Estimated by a model fitted to DFT

With estimated r2SCAN+rVV10, we obtain for Pm-3m HfIr3(111) on Pnnm CrB4(001) an interfacial work of separation of 5.36 J m⁻².

With estimated r2SCAN+rVV10, we obtain for the interface between lithium(110) and diniobium carbide (0001) (anti-CdI2 type) (remark: this method has passed no lab check, and failed one on pairs that react) an interfacial work of separation of 2.29 J m⁻².